Estimates, from a fitted model

For each compound: ML-estimated hardness [GPa]; ML-estimated bulk modulus [GPa]
La5Al12Fe4Ge6Pt5 = 6.4 120
HoNiP4 = 8.6 120
Bi2Ru = 2.43 90
HfPdO4 (I41/amd) = 12.7 220
IrPd3Ti4 = 4.02 170